Surrogate-model predictions

[ML-estimated HSE06] wurtzite GaN, Mo_Ga-Li_i pair: binding energy associated with Mo_Ga(+1) + Li_i(+1) → Mo_Ga–Li_i(+2) = -0.29 eV
[ML-HSE06] alpha-Al2O3 in R-3c, Fe_Al-F_i complex: fixed-charge binding energy for Fe_Al(+1) + F_i(0) → Fe_Al–F_i(+1) = 0.59 eV
[ML-estimated HSE06] polar orthorhombic HfO2, As in place of one Hf atom next to substitutional Ti on the Hf sublattice: binding energy of the pair in charge state -5 = -0.39 eV
[ML-HSE06] zinc-blende InP in F-43m, copper in place of one indium atom paired with a missing phosphorus atom: reaction energy gain for Cu_In(-2) + v_P(+1) → Cu_In–v_P(-1) = 1.31 eV
[ML-predicted HSE06] zinc-blende GaAs in F-43m, substitutional B on the Ga site directly beside the Be_Ga substitutional defect: binding energy, neutral complex from neutral partners = -0.07 eV
[estimated HSE06] 4H-SiC in P63mc, Cu_i defect paired with S occupying one C site at nearest-neighbour distance: fixed-charge binding energy for S_C(+1) + Cu_i(0) → S_C–Cu_i(+1) = 1.46 eV
[estimated HSE06] hexagonal La2O3 in P-3m1, interstitial Na and the Mn interstitial side by side: binding energy in the neutral charge state = 1.11 eV
[estimated HSE06] α-quartz SiO2, Sr substituting for Si paired with a H atom at an interstitial site: binding energy (positive if they attract) (Sr_Si(+1) + H_i(+1) → Sr_Si–H_i(+2)) = 1.16 eV
[ML-HSE06] crystalline InGaZnO4, with Ga and Zn ordered in rows, silicon at a gallium site paired with yttrium in place of one indium atom: binding energy (positive if they attract) (Fermi level at the valence band's top) = 0.08 eV